According to ML-HSE06 with spin-orbit coupling where it matters, averaged at 300 K, over all directions, Mg2Sn2As3P (space group No. 5) has a HSE06 mean hole effective mass mh* of 0.5 m₀. According to ML-r²SCAN, BaMg2(AlO3)F3 (space group No. 173) has a hole mass of 6 m₀. At the ML-r²SCAN+rVV10 level, LiCaLaS3 (space group Pnma) shows a hole mass of 1.3 m₀. According to ML-r²SCAN+U, the lutetium lead oxide LuPb2O5 (space group No. 12) has a hole mass of 2.5 m₀. According to ML-r²SCAN, the sodium zinc fluoride NaZnF4 (space group No. 12) has a hole mass of 5 m₀. At the ML-HSE06 with spin-orbit coupling where it matters, averaged at 300 K, over all directions level, SrMgAsF (space group No. 166) shows a HSE06 mean hole effective mass mh* of 0.8 m₀. At the ML-r²SCAN+rVV10 level, C14H8Ni2S2 (space group P21/c) shows a hole mass of 4 m₀. At the ML-r²SCAN+rVV10 level, the potassium manganese telluride K2Mn3Te4 (space group No. 72) shows a hole mass of 1.9 m₀. At the ML-r²SCAN+U+rVV10 level, the manganese gold fluoride MnAu2F8 (space group No. 2) shows a hole mass of 6 m₀. According to ML-r²SCAN, SbP2IO8 (space group No. 12) has a hole mass of 3 m₀. According to ML-r²SCAN+rVV10, Fe2SBr2 (space group No. 166) has a hole mass of 4 m₀. According to ML-r²SCAN, Ba2Bi2Si4O13 (space group No. 15) has a hole mass of 4 m₀. According to ML-r²SCAN, the potassium magnesium fluoride KMgF3 (space group No. 221) has a hole mass of 4 m₀. According to ML-r²SCAN+rVV10, the cesium sodium tantalum selenide Cs2NaTaSe4 (space group No. 70) has a hole mass of 2.2 m₀. According to ML-r²SCAN, Mg6Bi2SbN (space group Fm-3m) has a hole mass of 0.30 m₀. At the ML-r²SCAN+U level, the yttrium titanium niobium oxide YTiNbO6 (space group No. 14) shows a hole mass of 4 m₀. At the ML-r²SCAN+rVV10 level, Hg2Cd2ZnTe5 (space group I-4m2) shows a hole mass of 0.5 m₀. According to ML-r²SCAN+rVV10, YAlSeS2 (space group Pnma) has a hole mass of 0.9 m₀. According to ML-r²SCAN, the yttrium tantalum rhenium oxide Y4Ta11ReO36 (space group No. 1) has a hole mass of 21 m₀. At the ML-r²SCAN+rVV10 level, C5H5CuISe3S2 (space group No. 14) shows a hole mass of 4 m₀. According to ML-r²SCAN+rVV10, C26H38Ga2 (space group No. 2) has a hole mass of 7 m₀. At the ML-r²SCAN+rVV10 level, Ge12H15FY2O4 (space group No. 2) shows a hole mass of 1.9 m₀. According to ML-r²SCAN+rVV10, VP4Pd2O17 (space group No. 1) has a hole mass of 8 m₀. According to ML-r²SCAN+rVV10, Ag(XeF2)2(AsF6) (space group No. 140) has a hole mass of 2.6 m₀.